However they are worded, all statements below give machine-learned estimates of the named method's results, not calculations or measurements. Some random noise has been added.

The estimated HSE06 prediction for the binding energy E_b for neutral defects (energy released on pairing) of the Br_O–F_O complex in monoclinic hafnium(IV) oxide (P21/c) is about 0.46 eV.
Within the estimated HSE06 approximation, the Eb (positive = bound) for neutral defects for O-site Si paired with a W interstitial defect (Si_O–W_i) in antiferrodistortive STO takes the value about 2.8 eV.
The table lists the estimated HSE06 binding energy (energy released when two neutral defects form a neutral pair) for a single chromium adatom and one arsenic atom in place of a host W atom in adjacent positions in the monolayer WS2 lattice as 5.1 eV.
When the Fe-Co pair (Fe_i–Co_i) in wurtzite BeO (No. 186) is treated with estimated HSE06, the binding energy of the complex for neutral defects (positive = bound) is 0.58 eV.
For O_i–Cu_i in aluminum arsenide, we find the estimated HSE06 binding energy (positive if they attract) (between neutral defects) to be 1.2 eV.
Estimated HSE06 predicts the E_b for neutral pair from neutral constituents (positive = bound) for Ta on Ge's site next to interstitial H in alpha-quartz GeO2 (P3121) to be 1.4 eV.
Estimated HSE06 | Al on Sn's site next to interstitial Au in alpha-SnO (P4/nmm) | E_bind (neutral defects, isolated defects minus complex) | 1.2 eV
Estimated binding energy of the complex (positive if bound) for neutral pair from neutral constituents for a Sᵢ-Hf_Y pair in C-type Y₂O₃ (estimated HSE06): about 3.6 eV.
The estimated HSE06 prediction for the binding energy (positive if they attract) (between neutral defects) of the hydrogen–chromium complex (H_i–Cr_i) in 2H-tungsten(IV) selenide is about 0.8 eV.
Checked the estimated HSE06 complex binding energy (neutral defects, energy released on pairing) for a vacancy of La next to Mg on Al's site in rhombohedral LaAlO3 (R-3c) and got about -1.1 eV.
Next is the molybdenum adatom adjacent to manganese at a site normally held by W in monolayer WSe2, where estimated HSE06 puts the neutral-pair binding energy at 2.9 eV.
Going by estimated HSE06, the binding energy (positive if they attract) (between neutral defects) for Ta at an interstitial site next to Zn at an interstitial site in GaP should be 0.9 eV.
